Rough figures, taken from calculations and perturbed at random

approximate r2SCAN gives interstitial Cr atoms, q = +1 in ZnSe (zinc-blende, unpaired electrons: 5) a long-range migration barrier (in all three dimensions) of 0.03 eV.